A fitted model's guesses:

BiScO3/Sr0.5Ca0.5HfO3 heterostructure, pseudomorphic on PbHfO3(001) by an ML model of a dielectric-dependent hybrid + spin-orbit coupling (remark: this method failed a lab check) => ΔEc (second layer relative to the first layer) 1.9 eV
WLuO(0001) in R-3m by ML-RPBE => DFT (RPBE) adsorption energy for N* -0.4 eV
Sn3AgSr3(20-1) in C2/m by ML-RPBE => DFT (RPBE) adsorption energy for H* 0.0 eV
Pm-3m BaZrO3 (110) deposited on Imma MgB7 (010) by ML-r²SCAN+rVV10 (remark: this method failed a lab check) => interface separation energy 2.1 J m-2
Be16In7N15 in Cmmm by ML-SCAN => ΔEf -0.8 eV per atom
Bi (0001) deposited on TiSi-terminated Ti5Si3 (10−11) by ML-r²SCAN+rVV10 (remark: this method failed a lab check) => work of interfacial separation per unit area 1.5 J m-2
Pt3Sn (111) deposited on W-terminated W2B (001) by ML-r²SCAN+rVV10 (remark: this method failed a lab check) => work of interfacial separation per unit area 4.8 J m-2
Au6LaSr2(10-10) in P6/mmm by ML-r2SCAN meta-GGA => workfunction 4.1 eV
Zr2Cu deposited on CdTe (001) by ML-r²SCAN with HSE06 band edges (remark: this method failed a lab check) => ΦBn 0.3 eV
K5Tl(CO3)Se3 in P-1, interstitial O by ML-r²SCAN with HSE06 band edges (remark: further charges may be stable) => acceptor ionization energy (−1/0) 1.5 eV
Na2Mg3F8 in C2/m by ML-r²SCAN+rVV10 (remark: without LO-TO splitting) => ω_max(Γ) 524 cm⁻¹
amorphous Si0.6Zr0.4O2 gate dielectric on 3C-SiC by ML-r²SCAN with hybrid band edges (remark: a learned potential made the glass; this method failed a lab check) => electron tunneling barrier 2.8 eV
ordered AlSb0.25As0.75 in P-43m, La_Al by ML-r²SCAN+rVV10 with HSE06 band edges (remark: further charges may be stable) => acceptor ionization energy (−1/0) 1.7 eV
melt-quenched amorphous Ge23Al6.7B5.7O64.6 by ML-r²SCAN+rVV10 (remark: a learned potential made the glass) => modulus of elasticity in tension 51 GPa
SnCuTi2 in P4/mmm by ML-r²SCAN+rVV10 => predicted band gap Eg 0.0 eV
melt-quenched amorphous AsPTe (atomic ratio As:P:Te = 3:2:95) by ML-r²SCAN with HSE06's shift (remark: a learned potential made the glass; this method failed a lab check) => predicted Tauc optical gap 0.5 eV
Br2VCl6 in P2_1/c by ML-r2SCAN meta-GGA => ΔEf -0.8 eV per atom
La4OAg in F-43m, (100) surface by ML-RPBE => DFT (RPBE) adsorption energy for H* -0.8 eV
K3SiO3Br in R-3c, V_O, growth conditions most conducive to defect formation by ML-r²SCAN with HSE06 band edges (remark: further charges may be stable) => defect formation energy E^f for a mid-gap Fermi level 0.9 eV
ZnHf3SiC in Cmmm by ML-r2SCAN meta-GGA => direction-averaged coefficient of linear thermal expansion (CLTE) at 300 K 8 ×10⁻⁶ K⁻¹
melt-quenched amorphous Si–Sc–Mg–O–N (29.9 at.% Si, 4 at.% Sc, 2.6 at.% Mg, 54 at.% O and 9.5 at.% N) by an ML model of a learned potential => ρ 2.5 g/cm³
AgInZr2Th3C4(102) in P4/mmm by ML-r2SCAN meta-GGA => surface energy 1.4 J m-2
FeFS in Pbca, (010) surface by ML-r2SCAN meta-GGA => surface energy 0.3 J m-2
Co8YCa3P8(101) in P4/mmm by ML-optB86b-vdW => surface energy 1.5 J m-2
Sr3Ge2O7(100) in Ccce by an ML model of the study of adsorption in HSE06 (starting from r²SCAN's structures) => Ead of F using HSE06 1.1 eV
InRaSe3 in P6_3/mmc by ML-r²SCAN+rVV10 => ΔEf -1.2 eV per atom
Yb8Cd3 in Amm2 by ML-r2SCAN meta-GGA => predicted band gap Eg 0.0 eV
H16PtC8N5Cl5 in C2 by ML-r²SCAN+rVV10 => effective mass of electrons 4 mₑ
Ga3Al3Te2SeS18(102) in P2_12_12_1 by ML-r2SCAN meta-GGA => surface energy 0.3 J m-2
SmNaS2 in P21/c, neutral Na vacancy, Na-rich by ML-r2SCAN meta-GGA => formation energy E_f 3.4 eV
Ge/InAlAs (In fraction 0.4375) heterostructure, pseudomorphic on In0.125Ga0.875As(001) by ML-HSE06 + spin-orbit coupling (remark: this method failed a lab check) => ΔEv (first layer relative to the second layer) 0.8 eV
Al2Ag4Sc3(112) in Cccm by ML-r²SCAN+rVV10 => surface energy 1.5 J m-2